Sr4C3Nb2O15 (R-3m) / ML-HSE / electronic polarizability α_e: 33.2 Å³ per formula unit
CaGeO4H2 (I-42d) / ML-HSE / electronic polarizability α_e: 7.6 Å³ per formula unit
EuNaGeO4 (Pnma) / ML-HSE / electronic polarizability α_e: 9.7 Å³ per formula unit
RuYSeO6 (P-31c) / ML-r²SCAN / electronic polarizability α_e: 15.1 Å³ per formula unit
Mn4Y2As2S3O9 (P2_1/c) / ML-r2SCAN+U and HSE06 / electronic polarizability α_e: 37.5 Å³ per formula unit
Bi2MgZrO6 (P21/c) / ML-HSE / electronic polarizability α_e: 18.4 Å³ per formula unit
BAu3Sc4O12 (Im-3) / ML-r²SCAN / electronic polarizability α_e: 32.9 Å³ per formula unit
Na2Mn3P4O14 (P-1) / ML-r2SCAN+U and HSE06 / electronic polarizability α_e: 24.0 Å³ per formula unit
SnLi2Cs2O4 (P-1) / ML-r²SCAN / electronic polarizability α_e: 15.7 Å³ per formula unit
CaAg2O4 (I4_1/a) / ML-HSE / electronic polarizability α_e: 14.0 Å³ per formula unit
Gd2Si2O7 (C2/m) / ML-HSE / electronic polarizability α_e: 14.3 Å³ per formula unit
Be2NaB3O7 (C2/c) / ML-HSE / electronic polarizability α_e: 9.6 Å³ per formula unit